Within ML-r2SCAN, the Ti2MoC2(01-12) surface (R-3m) is found to have an E_surf of 2.5 J m-2.

TiCdNa2O4 (I-4) was studied in ML-r2SCAN, where its me* equals 0.5 m_0.